A fitted model's guesses

Formula, Method, Valence offset (film less substrate) [eV]
"AlN (11-20) [P6_3mc]/NaNO3 (10-11) [R-3c] heterojunction, lattice match 2", ML-r²SCAN+rVV10 with HSE06 band edges, 1.89
"Rb2HgO2 (001) [I4/mmm]/Au2O3 (110) [Fdd2] heterojunction, lattice match 2", ML-r²SCAN+rVV10 with HSE06 band edges, 0.07